At the ML-RPBE level, a (110) slab of cubic La₆CBi₂N (Fm-3m) shows an O adsorption energy (RPBE) of -2.74 eV.